Surrogate-model predictions

crystal  method  remark  result
RuAl (110) on a CdF2 (110) (fluorite type) substrate  ML-predicted r²SCAN+rVV10  this method failed a lab check: a work of adhesion's change between two substrates  separation work 1.57 J/m2
P63/mmc C(0001) on Pmc21 InGaN2(010) [wurtzite (10-10)]  ML-predicted r²SCAN+rVV10  this method failed a lab check: work of separation  ideal work of separation (W_sep) 0.47 J/m2
rhombohedral Ni3C (10-14) grown on orthorhombic Pd3S (001)  ML-predicted r²SCAN+rVV10  -  ideal work of separation (W_sep) 3.39 J/m2
C49 ZrSi2 (021) grown on cubic ScAl3 (110)  ML-predicted r²SCAN+rVV10  -  ideal work of separation (W_sep) 2.52 J/m2